These calculated values have been blurred a little, so none is exact.

Checked the approximate r2SCAN+rVV10 with HSE06 band edges valence band offset Ev(MoTeS) − Ev(Mo0.25W0.75S2) for 1L-W0.75Mo0.25S2/1L-MoTeS (remark: this method failed a lab check: barrier for holes) and got about -0.3 eV.
Here the valence band offset Ev(SnS2) − Ev(MoSeTe) for 1L-MoSeTe/1L-tin disulfide (remark: unreliable, as it has next to no gap; this method failed a lab check: barrier for holes) is given by approximate r2SCAN+rVV10 with HSE06 band edges as about -1.98 eV.
The valence band offset Ev(PtSeTe) − Ev(PbO) that approximate r2SCAN+rVV10 with HSE06 band edges assigns to 1L-lead(II) oxide/1L-PtSeTe (remark: this method failed a lab check: barrier for holes) is about 0.47 eV.
[approximate r2SCAN+rVV10 with HSE06 band edges] The valence band offset Ev(Sb2Te2Se) − Ev(SnSe2) for 1L-tin diselenide/1L-Sb2Te2Se (remark: unreliable, as it has next to no gap; this method failed a lab check: barrier for holes) is about 0.91 eV.
At the approximate r2SCAN+rVV10 with HSE06 band edges level, the valence band offset Ev(InSe) − Ev(GeS) for 1L-germanium monosulfide/1L-indium monoselenide (remark: this method failed a lab check: barrier for holes) is about -1.11 eV.
With the approximate r2SCAN+rVV10 with HSE06 band edges functional, the valence band offset Ev(phosphorene) − Ev(ZrS3) for ZrS3 on phosphorene (remark: this method failed a lab check: barrier for holes) works out to 1.32 eV.
For 1L-HfSSe/1L-WSi2N4 (remark: this method failed a lab check: barrier for holes), the approximate r2SCAN+rVV10 with HSE06 band edges valence band offset Ev(WSi2N4) − Ev(HfSSe) is 0.45 eV.
Using approximate r2SCAN+rVV10 with HSE06 band edges, we find that the valence band offset Ev(ZrNCl) − Ev(ZrNI) for 1L-zirconium nitride iodide/1L-zirconium nitride chloride (remark: this method failed a lab check: barrier for holes) is about -2.61 eV.
Going by approximate r2SCAN+rVV10 with HSE06 band edges, the valence band offset Ev(Mo0.5W0.5S2) − Ev(InOBr) for 1L-indium oxybromide/1L-W0.5Mo0.5S2 (remark: this method failed a lab check: barrier for holes) should be 1.75 eV.
